Machine-learning estimates, not calculations

With ML-estimated r2SCAN+rVV10, we obtain for orthorhombic Cu2GeTe3(101) covered by α-Ti3AlC2(0001) an ideal work of separation (W_sep) of 2.8 J/m².
With ML-estimated r2SCAN+rVV10, we obtain for orthorhombic CaBr2(100) covered by monoclinic Ni5Ge3(100) (remark: this method failed a lab check: work of separation) an ideal work of separation (W_sep) of 0.8 J/m².
With ML-estimated r2SCAN+rVV10, we obtain for tetragonal V3B2(100) covered by pyrite-type PdSb2(100) an ideal work of separation (W_sep) of 3 J/m².
With ML-estimated r2SCAN+rVV10, we obtain for cubic TlBr(110) covered by orthorhombic Ca2SnO4(101) an ideal work of separation (W_sep) of 0.7 J/m².
Calculations on D03 LaMg3(100) covered by rutile IrO2(100) with ML-estimated r2SCAN+rVV10 yield an ideal work of separation (W_sep) of 4.8 J/m².
Calculations on InSe(0001) [P63/mmc] covered by cubic CuI(111)A with ML-estimated r2SCAN+rVV10 yield an ideal work of separation (W_sep) of 0.3 J/m².
With ML-estimated r2SCAN+rVV10, we obtain for body-centered tetragonal In(110) covered by hexagonal AlB2(0001) an ideal work of separation (W_sep) of 1.3 J/m².
Calculations on zinc-blende AlSb(100) covered by cubic PdCu3(111) with ML-estimated r2SCAN+rVV10 (remark: this method failed a lab check: work of separation) yield an ideal work of separation (W_sep) of 2 J/m².
Calculations on a film of Rh(111) on TiAl-terminated Ti3AlN(111) with ML-estimated r2SCAN+rVV10 (remark: this method has passed no lab check, and failed one on pairs that react) yield a separation work of 6 J/m².
With ML-estimated r2SCAN+rVV10, we obtain for tetragonal LaOCl(001) covered by fcc Cu(111) (remark: this method failed a lab check: work of separation) an ideal work of separation (W_sep) of 0.4 J/m².
Calculations on tetragonal CuInSe2(110) covered by AlB2-type YbSi2(11-20) with ML-estimated r2SCAN+rVV10 (remark: this method failed a lab check: work of separation) yield an ideal work of separation (W_sep) of 0.8 J/m².
Calculations on perovskite KMgH3(110) covered by cubic BP(110) with ML-estimated r2SCAN+rVV10 yield an ideal work of separation (W_sep) of 1.9 J/m².